Compound & Theory & Remark & Formation energy relative to the pure elements [eV atom⁻¹] \\
\hline
Mg–Zn–O glass (31.5 at.% Mg, 18.5 at.% Zn and 50 at.% O) & ML-r2SCAN+rVV10 & a learned potential made the glass & -2.3 \\
GeTeSe glass (atomic ratio Ge:Te:Se = 29:36:35) & ML-r2SCAN+rVV10 & a learned potential made the glass & -0.1 \\
amorphous Se57B43 oxynitride with 32% N & ML-r2SCAN+rVV10 & a learned potential made the glass & -1.2 \\
Ta–La–O glass (25.6 at.% Ta, 4.2 at.% La and 70.2 at.% O) & ML-r2SCAN+rVV10 & a learned potential made the glass & -3.1 \\
TiGa glass (atomic ratio Ti:Ga = 85:15) & ML-r2SCAN+rVV10 & a learned potential made the glass & -0.1 \\
IrBH glass (atomic ratio Ir:B:H = 22:61:17, density 1.987 g/cm³) & ML-r2SCAN+rVV10 & a learned potential made the glass & 0.0 \\
Sn–Hf–Si–O glass (11.7 at.% Sn, 11.3 at.% Hf, 10.3 at.% Si and 66.7 at.% O) & ML-r2SCAN+rVV10 & a learned potential made the glass & -2.7 \\
amorphous Ge38Sn7Te37Se18 & ML-r2SCAN+rVV10 & a learned potential made the glass & 0.0 \\
BN:H glass (63 at.% B, 15 at.% N and 22 at.% H, density 2.009 g/cm³) & ML-r2SCAN+rVV10 & a learned potential made the glass & -0.2 \\
Al–Ti–Si–O glass (23.5 at.% Al, 9.3 at.% Ti, 4.5 at.% Si and 62.8 at.% O) & ML-r2SCAN+rVV10 & a learned potential made the glass & -3.2 \\
Hf–Lu–Ta–Si–O glass (26.6 at.% Hf, 3.7 at.% Lu, 1.7 at.% Ta, 1.7 at.% Si and 66.3 at.% O) & ML-r2SCAN+rVV10 & a learned potential made the glass & -3.7 \\
Hf–Sr–Si–O glass (22.1 at.% Hf, 8.7 at.% Sr, 5.4 at.% Si and 63.8 at.% O) & ML-r2SCAN+rVV10 & a learned potential made the glass & -3.6 \\